ML estimates for materials that may not exist.

| Formula | Symmetry | Functional | Formation energy [eV/atom] |
|---|---|---|---|
| GaZn₂CoMo₂ | #12 | ML-r2SCAN meta-GGA | -0.05 |
| MnCa₂₆F₅₄ | #225 | ML-r2SCAN meta-GGA | -3.92 |
| Sn₂CrMnGeO₉ | #2 | ML-r²SCAN+U+rVV10 | -2.02 |
| CuMgSrK₂Se₄O₁₄ | #4 | ML-r2SCAN meta-GGA | -1.50 |